Estimates for ideal, clean interfaces

compound & theory & remark & result \\
\hline
Ru(10-10) grown on MgF2(100) & surrogate r²SCAN+rVV10 & this method failed a lab check: work of separation & work of separation per unit area 0.52 J m-2 \\
La(001)/IrO2(110) (rutile type) interface & surrogate r²SCAN+rVV10 & this method has passed no lab check, and failed one on pairs that react & interface separation energy 5.18 J m-2 \\
FeNi3(110) grown on MoGe2(101) & surrogate r²SCAN+rVV10 & - & work of separation per unit area 3.85 J m-2 \\
CrB(111) grown on LaOCl(001) & surrogate r²SCAN+rVV10 & this method failed a lab check: work of separation & work of separation per unit area 0.47 J m-2 \\
Dy(10-10) grown on Nb3Si(100) & surrogate r²SCAN+rVV10 & - & work of separation per unit area 3.06 J m-2 \\
LaPt2(100) grown on NbRh3(110) & surrogate r²SCAN+rVV10 & - & work of separation per unit area 4.31 J m-2 \\
Pd3Te2(021) grown on SrMg2As2(0001) & surrogate r²SCAN+rVV10 & this method failed a lab check: work of separation & work of separation per unit area 1.24 J m-2 \\
Mg2NF(001) grown on cubic CuI(110) & surrogate r²SCAN+rVV10 & - & work of separation per unit area 0.47 J m-2 \\
Pd(001)/Ti-terminated Ti3AlC2(0001) (312 MAX type) interface & surrogate r²SCAN+rVV10 & this method has passed no lab check, and failed one on pairs that react & interface separation energy 5.76 J m-2 \\
LaRu2(100) grown on Zr5Te4(110) & surrogate r²SCAN+rVV10 & - & work of separation per unit area 1.88 J m-2 \\
P63/mmc C(0001) on F-43m ScAuSn(110) & surrogate r²SCAN+rVV10 & this method failed a lab check: work of separation & work of separation per unit area 0.46 J m-2 \\
P63/mmc Mo2GaC(0001) on Cmcm CaTi2O4(010) & surrogate r²SCAN+rVV10 & - & work of separation per unit area 3.72 J m-2 \\